Estimates for ideal, clean interfaces

We ran ML-r2SCAN+rVV10 on the HfRu(100)/CoSi(111) interface and found that its work of separation is 5 J/m2. We ran ML-r2SCAN+rVV10 on Pb(111) on RuO2(100) (remark: this method has passed no lab check, and failed one on pairs that react) and found that its work of separation is 1.09 J/m2.